Note: every value here is a machine-learned estimate of the named method's result; none was calculated or measured. Some random noise has been added.

What does surrogate DFT-HSE06 give for the complex binding energy for neutral defects (isolated defects minus complex) of an O vacancy defect adjacent to a Ta interstitial defect in α-quartz GeO2 (#152)? 1.38 eV.
System: a Cl dopant on a Se site adjacent to a Br dopant on a Se site in zincblende zinc selenide (#216); functional: surrogate DFT-HSE06; binding energy of the complex (energy released on pairing) for neutral defects: 0.4 eV.
Method: surrogate DFT-HSE06; property: binding energy Eb (neutral defects, > 0 is attractive); structure: Hf on Si's site next to S on C's site in 3C-SiC (F-43m); value: 0.8 eV.
In the case of a complex of interstitial Ta and interstitial Ta in baddeleyite (ZrO$_{2}$), the pair binding energy for neutral pair from neutral constituents (isolated defects minus complex) from surrogate DFT-HSE06 is about -0.31 eV.
In the surrogate DFT-HSE06 description of Sr replacing Ca next to Sc at an interstitial site in CaF₂ (calcium fluoride) (Fm3̄m), the E_bind for neutral pair from neutral constituents (positive = bound) is 0.9 eV.
Our surrogate DFT-HSE06 estimate of the binding energy for neutral defects (positive if bound) for a platinum–zirconium defect pair (Pt_{i}–Zr_{i}) in alpha-quartz O2Si (P3_221, no. 154) is 4.0 eV.
For Cl on O's site next to Pt on Sc's site in cubic Sc2O3 (Ia-3), the pairing energy for neutral pair from neutral constituents (positive if bound) expected from surrogate DFT-HSE06 is 1.32 eV.
What does surrogate DFT-HSE06 give for the pair binding energy of the nearest-neighbour configuration of a single F adatom and Cr occupying one W site in single-layer WS$_2$ (remark: all defects neutral)? 1.1 eV.
Surrogate DFT-HSE06 puts the binding energy Eb (neutral defects, positive if bound) for a tantalum–oxygen defect pair (Ta_i–O_i) in monoclinic IGZO (P2/m, an ordered alloy) at 4.3 eV.
For Co at the In position paired with an O-site vacancy (CoIn–VO) in indium gallium zinc oxide InGaZnO₄ (P2/m, ordered arrangement of the alloy atoms), the binding energy (neutral defects, positive if bound) expected from surrogate DFT-HSE06 is about 0.2 eV.
For a system consisting of S on O's site next to interstitial H in monoclinic HfO2 (P21/c), the surrogate DFT-HSE06 complex binding energy (neutral pair from neutral constituents, positive = bound) is 0.1 eV.
Checked the surrogate DFT-HSE06 binding energy of the complex (energy cost of separating the pair) for neutral pair from neutral constituents for P on Si's site next to P on Si's site in α-quartz SiO2 (P3221) and got 1.40 eV.
Surrogate DFT-HSE06 puts the binding energy (positive if they attract) (between neutral defects) for Be on La's site next to Re on La's site in hexagonal La2O3 (P-3m1) at 1.4 eV.
The surrogate DFT-HSE06 number for the defect-pair binding energy of single-layer MoS$_2$ containing an empty S lattice site and substitutional P on the S site as nearest neighbours (remark: all defects neutral) is 1.6 eV.
In the surrogate DFT-HSE06 description of a pair made of manganese in an interstitial position and a lithium substitutional on aluminum in B3 AlAs, the association energy for neutral pair from neutral constituents (energy released on pairing) is 2.2 eV.
For reference, the surrogate DFT-HSE06 complex binding energy (neutral defects, energy released on pairing) for an interstitial gold atom next to an interstitial gold atom in HfO2 (Pca2_1, No. 29) is 1.30 eV.
